Machine-learning estimates for real and hypothetical materials:

Q: What does ML-DFT (r2SCAN) give for Y9Sc27Zn4In2Ga6 (P4mm)?
A: The V/N is 23.3 Å³ per atom.